Values estimated by a neural network for known or invented materials (not first-principles results).

- CrSnO(BO$_{3}$) (space group P2$_{1}$, monoclinic), (1 0 $\bar{1}$) surface plane, from the bulk band edges: ML-r2SCAN+U+rVV10 ionization potential 5.40 eV